Surrogate-model predictions

{"compound": "Fm-3m Co2FeAl(100) on Fd-3m MgRh2O4(100)", "method": "ML-r²SCAN+rVV10", "remark": "this method failed a lab check: work of separation", "W_sep [J/m^2]": 3.56}
{"compound": "cubic ScAl₃(100)/L12 Ni₃Si(111) stack", "method": "ML-r²SCAN+rVV10", "W_sep [J/m^2]": 3.73}
{"compound": "orthorhombic Ru₂Si(001)/orthorhombic CaNb₂O₄(010) stack", "method": "ML-r²SCAN+rVV10", "remark": "this method failed a lab check: work of separation", "W_sep [J/m^2]": 1.43}
{"compound": "cubic ScAl₃(110)/hexagonal CdS(101̄0) stack", "method": "ML-r²SCAN+rVV10", "remark": "this method failed a lab check: work of separation", "W_sep [J/m^2]": 1.26}
{"compound": "Ir(111)/YAlO₃(100) (orthorhombic perovskite type)", "method": "ML-r²SCAN+rVV10", "remark": "this method failed a lab check: a work of adhesion's change between two substrates", "W_sep [J/m^2]": 1.45}
{"compound": "bcc Li(110)/TiSi₂(010) (Cmcm) stack", "method": "ML-r²SCAN+rVV10", "W_sep [J/m^2]": 2.4}
{"compound": "hexagonal TaSi₂(0001)/tetragonal AgLaOS(102) stack", "method": "ML-r²SCAN+rVV10", "remark": "this method failed a lab check: work of separation", "W_sep [J/m^2]": 1.63}
{"compound": "fluorite-type NiSi₂(111)/tetragonal TaP(101) stack", "method": "ML-r²SCAN+rVV10", "W_sep [J/m^2]": 2.41}
{"compound": "rhombohedral Ni₃Se₂(101̄1)/cubic CdTe(100) stack", "method": "ML-r²SCAN+rVV10", "remark": "this method failed a lab check: work of separation", "W_sep [J/m^2]": 0.42}
{"compound": "cubic Cu₃Au(100)/orthorhombic CsPbBr₃(010) stack", "method": "ML-r²SCAN+rVV10", "remark": "this method failed a lab check: work of separation", "W_sep [J/m^2]": 0.89}
{"compound": "hexagonal YCuO₂(112̄2)/tetragonal AgIn₅Se₈(001) stack", "method": "ML-r²SCAN+rVV10", "W_sep [J/m^2]": 0.63}
{"compound": "α-Pt₂Si(101)/orthorhombic PtGe₂(110) stack", "method": "ML-r²SCAN+rVV10", "W_sep [J/m^2]": 1.96}